Machine-learning estimates, not calculations

{"formula": "zinc-blende ZnTe", "case": "diffusion of interstitial N, doubly negative", "xc": "ML-estimated r²SCAN", "migration barrier [eV]": 1.09}
{"formula": "monoclinic HfO₂", "case": "V_Hf-mediated Fe_Hf diffusion, triply negative", "xc": "ML-estimated r²SCAN", "migration barrier [eV]": 2.93}
{"formula": "garnet Y₃Al₅O₁₂", "case": "diffusion of interstitial vanadium, doubly positive", "xc": "ML-estimated HSE06", "migration barrier [eV]": 1.2}
{"formula": "fluorite-type CaF₂", "case": "V_Ca-mediated Ta_Ca diffusion, net charge 0", "xc": "surrogate HSE06", "migration barrier [eV]": 2.87}
{"formula": "tetragonal SnO", "case": "diffusion of interstitial Cu, doubly positive", "xc": "ML-estimated r²SCAN", "migration barrier [eV]": 0.65}
{"formula": "cuprite Cu₂O", "case": "diffusion of interstitial N, singly positive", "xc": "estimated r²SCAN", "migration barrier [eV]": 0.94}
{"formula": "α-quartz GeO₂", "case": "diffusion of interstitial Al, singly negative", "xc": "ML-predicted r²SCAN", "migration barrier [eV]": 2}
{"formula": "bulk 2H-WS₂", "case": "diffusion of interstitial Ga, triply positive", "xc": "ML-estimated r²SCAN", "migration barrier [eV]": 1.14}
{"formula": "θ-Al₂O₃", "case": "diffusion of interstitial Ru, triply positive", "xc": "ML-predicted r²SCAN", "migration barrier [eV]": 1.3}
{"formula": "hexagonal La₂O₃", "case": "diffusion of interstitial Br, singly negative", "xc": "ML-estimated r²SCAN", "migration barrier [eV]": 0.9}
{"formula": "tetragonal ZrO₂", "case": "diffusion of interstitial Ta, doubly positive", "xc": "ML-predicted r²SCAN", "migration barrier [eV]": 2.12}
{"formula": "4H-SiC", "case": "diffusion of interstitial Ta, singly negative", "xc": "estimated r²SCAN", "migration barrier [eV]": 2.21}
{"formula": "BAs", "sg": "F-43m", "case": "La migration by the vacancy mechanism, zinc-blende, on B's site, paired with a vacancy of B, charge +1", "xc": "ML-estimated HSE06", "migration barrier [eV]": 4.46}
{"formula": "anatase TiO₂", "case": "diffusion of interstitial Fe, doubly positive", "xc": "ML-r²SCAN", "migration barrier [eV]": 0.83}
{"formula": "zinc-blende GaSb", "case": "diffusion of interstitial Pt, net charge 0", "xc": "surrogate r²SCAN", "migration barrier [eV]": 0.48}
{"formula": "zinc-blende ZnS", "case": "V_Zn-mediated Ge_Zn diffusion, net charge 0", "xc": "ML-HSE06", "migration barrier [eV]": 1.9}
{"formula": "wurtzite ZnO", "case": "diffusion of interstitial B, singly positive", "xc": "ML-estimated r²SCAN", "migration barrier [eV]": 1.07}
{"formula": "rock-salt MgO", "case": "V_Mg-mediated P_Mg diffusion, singly negative", "xc": "estimated r²SCAN", "migration barrier [eV]": 2.67}
{"formula": "zinc-blende AlAs", "case": "diffusion of interstitial Si, doubly positive", "xc": "ML-estimated HSE06", "migration barrier [eV]": 1.3}
{"formula": "wurtzite BeO", "case": "V_O-mediated S_O diffusion, net charge 0", "xc": "ML-predicted r²SCAN", "migration barrier [eV]": 5.15}
{"formula": "ordered zinc-blende InGaAs₂", "case": "diffusion of interstitial Sc, triply positive", "xc": "ML-r²SCAN", "migration barrier [eV]": 1.24}
{"formula": "ZnSe", "sg": "F-43m", "case": "Ba migration by the interstitial mechanism, zinc-blende, charge +2", "xc": "surrogate HSE06", "migration barrier [eV]": 1.12}
{"formula": "rock-salt ZrN", "case": "V_Zr-mediated Nb_Zr diffusion", "xc": "estimated r²SCAN", "migration barrier [eV]": 4.44}
{"formula": "SiO2", "sg": "P3221", "case": "H migration by the interstitial mechanism, α-quartz, charge -1", "xc": "ML-estimated HSE06", "migration barrier [eV]": 0.74}
{"formula": "zinc-blende BN", "case": "diffusion of interstitial Ge, doubly positive", "xc": "ML-estimated r²SCAN", "migration barrier [eV]": 2.64}
{"formula": "zinc-blende InP", "case": "diffusion of interstitial Pt, net charge 0", "xc": "ML-r²SCAN", "migration barrier [eV]": 0.74}
{"formula": "orthorhombic YF₃", "case": "diffusion of interstitial Ge, net charge +4", "xc": "ML-HSE06", "migration barrier [eV]": 2.04}
{"formula": "fcc Al", "case": "V_Al-mediated S_Al diffusion", "xc": "surrogate r²SCAN", "migration barrier [eV]": 1.04}
{"formula": "fluorite-type NiSi₂", "case": "V_Ni-mediated W_Ni diffusion", "xc": "ML-r²SCAN", "migration barrier [eV]": 3.3}
{"formula": "ordered crystalline InGaZnO₄", "case": "diffusion of interstitial Pt, net charge 0", "xc": "surrogate r²SCAN", "migration barrier [eV]": 1.27}
{"formula": "wurtzite AlN", "case": "V_N-mediated Se_N diffusion, net charge 0", "xc": "surrogate r²SCAN", "migration barrier [eV]": 5.19}
{"formula": "Si", "sg": "Fd-3m", "case": "Cd migration by the vacancy mechanism, diamond-cubic, on Si's site, paired with a vacancy of Si, charge 0", "xc": "ML-predicted HSE06", "migration barrier [eV]": 1.84}